At the ML-DD-RSH-CAM level, Mg on Cu's site in Cu2NiO3 in P2/c (remark: further charges may be stable) shows a transition level above valence band (+1/0) of 1.90 eV.

According to ML-r²SCAN with HSE06 band edges, N on O's site in AlAsO4 in P3121 (remark: further charges may be stable) has a transition level above valence band (+1/0) of 1.43 eV.

According to ML-r²SCAN with HSE06 band edges, a Sn antisite on the Sr site in Sn2SrO4 in #88 (remark: further charges may be stable) has a transition level above valence band (+1/0) of 0.87 eV.

According to ML-HSE06, a Ba antisite on the Sr site in BaSrTeSe in #160 (remark: further charges may be stable) has a transition level above valence band (+1/0) of 0.01 eV.

At the ML-r²SCAN with HSE06 band edges level, Ag replacing Li in Li8N2Te in #109 (remark: further charges may be stable) shows a transition level above valence band (+1/0) of 0.71 eV.

According to ML-r²SCAN+rVV10 with HSE06 band edges, Mg on Cu's site in AgCuZnSnSe4 in I-4 (remark: further charges may be stable) has a transition level above valence band (+1/0) of 0.72 eV.

According to ML-r²SCAN with HSE06 band edges, a Ge self-interstitial in TiGeO4 in #65 (remark: further charges may be stable) has a transition level above valence band (+1/0) of 2.90 eV.

At the ML-HSE06 level, an In antisite on the Se site in iron indium selenide in #82 (remark: further charges may be stable) shows a transition level above valence band (+1/0) of 1.17 eV.

At the ML-DD-RSH-CAM level, an O monovacancy in Ni5CaO6 in #8 (remark: further charges may be stable) shows a transition level above valence band (+1/0) of 2.55 eV.

According to ML-HSE06, Sm replacing Cd in CdGa4As4Se in #160 (remark: further charges may be stable; 4f levels left out) has a transition level above valence band (+1/0) of 1.12 eV.

At the ML-r²SCAN+rVV10 with HSE06 band edges level, N replacing S in zirconium trisulfide in #63 (remark: further charges may be stable) shows a transition level above valence band (+1/0) of 0.18 eV.

According to ML-HSE06, Zr on Bi's site in BiScWO6 in P-31c (remark: further charges may be stable) has a transition level above valence band (+1/0) of 2.34 eV.